# ML estimates for known or invented materials (not calculations)

[ML-r2SCAN on a learned potential's paths] Cs2US4 (I4/mmm), S migration by the vacancy mechanism, charge: -2, path: the easiest: migration barrier = 0.7 eV
[ML-HSE06 on a learned potential's paths] ZnSnN2 (I-42d, #122), Zn(i) diffusion, ion charge: 2, path: the easiest: migration barrier = 0.8 eV
[ML-HSE06 on a learned potential's paths] Ti2Te3 (Fddd), Ti migration by the interstitial mechanism, charge: 3, path: the easiest: migration barrier = 1.1 eV
[ML-r2SCAN on a learned potential's paths] BaAl3Si (I4mm, #107), aluminum vacancy diffusion, path: the easiest: migration barrier = 0.6 eV